Estimates from a network trained on simulations for possibly hypothetical materials:

Q: What does ML-r²SCAN give for WSnO4 (I41/amd)?
A: The average lattice thermal conductivity κL at 300 K without isotope scattering (Boltzmann transport equation, r2SCAN) is 1.16 W/m-K.

Task: estimate the ML-r2SCAN+rVV10 result for MoO8P2 (C2/m) (at 300 kelvin).
Answer: lattice contribution to thermal conductivity in the isotopically pure limit 5.2 W/m-K